README: all listed values are machine-learned estimates of what the stated method would give and should not be cited as calculations or measurements. Some random noise has been added.

Note that the ML-estimated HSE06 defect-pair binding energy (all species neutral, positive for attraction) for the Zn_Ca substitutional defect directly beside the F_i defect in fluorite CaF2 is about 1.8 eV.
For the complex binding energy (sum of the two neutral formation energies minus that of the neutral pair) of a single Sb atom replacing Mo adjacent to In occupying one Mo site in monolayer MoSe2, ML-estimated HSE06 yields about 1.1 eV.
The predicted pair binding strength (energy by which the neutral pair lies below its separate neutral constituents) for an interstitial S atom paired with the Al-on-Hf substitution at nearest-neighbour distance in Hf0.5Zr0.5O2 in hafnia's polar orthorhombic form, with Hf and Zr in alternate (001) planes, using ML-estimated HSE06, is about 2.7 eV.
The binding energy obtained with ML-estimated HSE06 for Sb substituting for O next to the Cl_i defect in In2O3 (Ia-3) (remark: all defects neutral) is about 2.3 eV.
Using ML-estimated HSE06, we find that the neutral complex binding energy for substitutional Ge as a nearest neighbour of an extra F atom between lattice sites in diamond is 0.92 eV.
Based on ML-estimated HSE06, the binding energy (cost of moving the two defects far apart, all species neutral) for the nearest-neighbour configuration of a substitutional Fe atom and a single Cr interstitial in C is estimated at 4.7 eV.
Evaluating the neutral-pair binding energy (positive when the pair is more stable than its separate neutral parts) for the 1NN complex of the Pd interstitial with the Au-on-Zn substitution in zinc-blende ZnS with ML-estimated HSE06 gives 3.00 eV.
The ML-estimated HSE06 result for the binding energy (neutral pair relative to its separate neutral parts, positive if bound) of Au occupying one Mo site directly beside H occupying one S site in bulk 2H-MoS2 is 1.6 eV.
The ML-estimated HSE06 data give the binding energy (separated minus paired, all defects neutral) for one Ru atom in an interstitial position and a single Pt interstitial on neighbouring sites in litharge-type SnO as 0.6 eV.
At the ML-estimated HSE06 level, the binding energy (drop in energy from two distant neutral defects to one neutral pair) for zinc-blende ZnTe with the B-on-Zn substitution sitting right next to Bi substituting for Te is 2.2 eV.
According to ML-estimated HSE06, the pair binding strength (energy by which the neutral pair lies below its separate neutral constituents) for the nearest-neighbour pair of an interstitial F atom and a single Pt interstitial in zircon, ZrSiO4 equals about 4.9 eV.
We consider Cu2O with C on the O sublattice sitting right next to a vacant O site, for which the ML-estimated HSE06 pair binding strength (energy by which the neutral pair lies below its separate neutral constituents) is 0.7 eV.
Density functional theory with ML-estimated HSE06 puts the pair dissociation energy (energy needed to split the neutral pair into isolated neutral defects) for a single vanadium interstitial as a nearest neighbour of Cl on the N sublattice in GaN at 0.3 eV.
In the case of one S atom in place of a host O atom and one C atom in place of a host O atom side by side in TiO2 (I41/amd), the binding energy (energy released when two neutral defects form a neutral pair) from ML-estimated HSE06 is about 1.2 eV.
With the ML-estimated HSE06 functional, the pairing energy (isolated neutral defects minus neutral pair, positive if bound) for a vacancy on the Zn sublattice with a single vanadium atom replacing Zn as its nearest neighbour in ZnO (P63mc) works out to 3.81 eV.
For the W_Ga substitutional defect adjacent to N occupying one O site in Ga2O3 (C2/m) (remark: all defects neutral), we find the ML-estimated HSE06 pair binding energy to be 2.45 eV.
ML-estimated HSE06 | the 1NN complex of one Sc atom adsorbed on the sheet with a single Ga atom replacing Mo in monolayer MoS2 | binding energy (cost of moving the two defects far apart, all species neutral) | 4.8 eV
The ML-estimated HSE06 number for the pair binding energy (neutral charge states, negative if unbound) of a single Sb atom replacing O directly beside the H-on-O substitution in litharge-type SnO is 0.6 eV.
